Estimates, from a fitted model

For each compound: ML-estimated a-axis lattice constant [Å]; ML-estimated average volume per atom [Å³]
TbFeAs2O8 [I41/amd] is 7.87 12.89
La3Mn4As4O2 [I4/mmm, #139] is 4.149 19.67
NbMnSn [P63/mmc] is 5.807 17.39
CdPTe3 [R-3, #148] is 7.04 30.1
EuPdP [P63/mmc] is 4.247 20.4
TmVGe [P4/nmm, #129] is 3.949 18.87
SrNdGe [P6/mmm, #191] is 4.649 30.1
KYSe2 [R-3m, #166] is 4.179 28.6
SrGd2PtO5 [P4/mbm, #127] is 6.86 13.81
Co2.85Ni0.15O4 [Fd-3m] is 8.53 9.39
elpasolite Br6Cs2LiY is 10.68 33.9
Rb6NbP3O [P213, #198] is 10.53 31.9
Eu6MoO12 [R-3, #148] is 9.84 14.08
Ir0.8Cu0.2O2 [P42/mnm, #136] is 5.167 10.64
BiCrSe [P213, #198] is 6.70 23.4
Cs13V4Br3N10 [Fm-3m] is 9.60 28.9
La2.94Ce0.06Pt4 [R-3] is 14.09 22.9
BeSe3F [R-3, #148] is 8.99 21.0
GeAl [Pm-3m] is 4.622 18.81
ErNbO4 (erbium niobate) [Fm-3m, #225] is 5.871 12.18
La6PrSn6 [P6/mmm, #191] is 8.18 31.9
K5CeMn2C12O24 [Pn-3] is 12.04 13.78
Na2TiMoO6 [R-3, #148] is 5.513 11.92
Mg2.97Mn1.01N0.912Nb0.038O0.07 [Pm-3m, #221] is 5.051 14.82